Surrogate-model predictions

* alpha-quartz silicon dioxide, Ag_{Si}–Hᵢ: ML-predicted DFT-HSE06 (remark: shallow levels aren't counted) transition level ε(4-/2-) measured from the VBM 7.77 eV